Machine-learning estimates, not calculations

At the ML-estimated HSE06 level, a nearest-neighbor pair of silicon on the oxygen site and an iron atom occupying an aluminum site in alpha-Al2O3 shows an association energy for Fe_Al(0) + Si_O(0) → Fe_Al–Si_O(0) of 1.59 eV. At the ML-predicted r2SCAN level, the +2 state of the Sr interstitial in SiGe (ordered zinc-blende) shows a migration barrier of 1.62 eV. According to ML-estimated HSE06, Cd on Ga's site next to Na on Ga's site in wurtzite GaN (space group P63mc) (remark: shallow levels aren't counted) has a transition level above valence band (-1/-2) of 1.05 eV. At the estimated HSE06 level, a manganese atom at an interstitial site beside substitutional oxygen on the nitrogen sublattice in bulk hexagonal BN shows an energy gain upon O_N(-1) + Mn_i(-1) → O_N–Mn_i(-2) of 1.55 eV. At the surrogate HSE06 level, a chlorine interstitial paired with interstitial sodium in diamond cubic Si (remark: shallow levels aren't counted) shows a transition level above valence band (+1/0) of 0.86 eV. According to estimated HSE06, interstitial Mn next to a single Sb atom replacing Zr in baddeleyite (ZrO2) (remark: shallow levels aren't counted) has a distance of the +3/+2 level below the conduction band of 2.8 eV. According to surrogate HSE06, substitutional Nb on the Ga site and Mn at a site normally held by Ga side by side in CuAu-type InGaAs2 (an ordered alloy) has a binding energy (attraction positive) for Mn_Ga(-1) + Nb_Ga(0) → Mn_Ga–Nb_Ga(-1) of 0.16 eV. At the ML-predicted HSE06 level, interstitial N paired with interstitial vanadium in rhombohedral perovskite lanthanum aluminum oxide (remark: shallow levels aren't counted) shows an E(3+/2+) - E_VBM of 1.82 eV. At the ML-estimated HSE06 level, Si on In's site next to Sr on In's site in zinc-blende InP shows a binding energy for E_F pinned at mid-gap of 0.51 eV. At the ML-estimated HSE06 level, substitutional Cd on the C sublattice diffusing with a C vacancy in charge state -1 in diamond shows an energy barrier for diffusion (excluding formation) of 8.57 eV. According to ML-HSE06, S on O's site next to interstitial Cu in Si2N2O (space group Cmc21) (remark: shallow levels aren't counted) has a (+2/+1) level measured from the valence band maximum of 0.49 eV. At the ML-estimated HSE06 level, Na on Zn's site next to a vacancy of Te in ZnTe (space group F-43m) (remark: shallow levels aren't counted) shows a +1/-1 thermodynamic level (from VBM) of 1.29 eV.